Estimates for ideal, clean interfaces

With estimated r²SCAN+rVV10, we obtain for a bcc Mo(110)/β-TeO3(10-11) stack (remark: this method failed a lab check: work of separation) a separation work of 5.45 J/m².
With estimated r²SCAN+rVV10, we obtain for a cubic C(100)/P-AuBr(001) stack a separation work of 0.45 J/m².
Calculations on Hf(0001) deposited on α-cristobalite-type SiO2(101) with estimated r²SCAN+rVV10 (remark: this method failed a lab check: a work of adhesion's change between two substrates) yield an ideal work of separation (W_sep) of 1.28 J/m².
Calculations on an orthorhombic SrNbO3(010)/chalcopyrite CaGeN2(001) stack with estimated r²SCAN+rVV10 (remark: this method failed a lab check: work of separation) yield a separation work of 3.37 J/m².
With estimated r²SCAN+rVV10, we obtain for a cubic RuAl(111)/orthorhombic Cu2GeTe3(101) stack a separation work of 3.41 J/m².
With estimated r²SCAN+rVV10, we obtain for a hexagonal C(0001)/cubic InP(110) stack (remark: this method failed a lab check: work of separation) a separation work of 0.27 J/m².
Calculations on Pm-3m AuZn(100) on Pm-3m ScRh3(100) with estimated r²SCAN+rVV10 yield a separation work of 4.31 J/m².
With estimated r²SCAN+rVV10, we obtain for an orthorhombic BaZnOS(110)/trigonal Pd3P2S8(0001) stack a separation work of 0.26 J/m².
Calculations on a tetragonal MnIr(101)/hcp Os(0001) stack with estimated r²SCAN+rVV10 yield a separation work of 5.54 J/m².
Calculations on a hexagonal Pd2Si(10-10)/cubic BAs(110) stack with estimated r²SCAN+rVV10 (remark: this method failed a lab check: work of separation) yield a separation work of 1.98 J/m².
Calculations on I4/mcm Hf2Si(001) on P63/mmc Ti(10-10) with estimated r²SCAN+rVV10 yield a separation work of 4.34 J/m².
With estimated r²SCAN+rVV10, we obtain for I4/mcm Mo5Si3(110) on Fm-3m Co2FeAl(110) a separation work of 4.13 J/m².